crystal; space group; method; result
LiPt2In2Sn; P63/mmc; ML-r²SCAN; bulk modulus 106 GPa
BCo3; P63/mmc; ML-r2SCAN, quasi-harmonic to first order; mean linear thermal expansion at 300 K by r2SCAN 11.2 10⁻⁶/K